Learned estimates of DFT results for materials that may not exist.

Calculations on amorphous Ga2O3-HfO2-Y2O3-SiO2 (30.6 mol% Ga2O3, 8.3 mol% Y2O3 and 8.3 mol% SiO2, balance HfO2) with ML-DFT (r2SCAN) (remark: a learned potential made the glass) yield a zero-frequency dielectric constant of 14.5.